Q: What does ML-r2SCAN on a learned potential's paths give for V_Li migration in Li10PaPd4Pt (P4mm, no. 99) (path: the easiest)?
A: The migration barrier is 0.32 eV.

Q: What does ML-r2SCAN on a learned potential's paths give for V_Si migration in Ti4SnSi7 (I2_12_12_1, no. 24) (path: the easiest)?
A: The migration barrier is 0.45 eV.

Q: What does ML-HSE06 on a learned potential's paths give for V_Se migration in ZnSe (P6_3mc, no. 186) (ion charge: -2, path: the easiest)?
A: The migration barrier is 1.56 eV.

Task: estimate the ML-r2SCAN on a learned potential's paths result for V_Mn migration in Mn3CTe (P-4m2, no. 115) (path: the easiest).
Answer: migration barrier 0.90 eV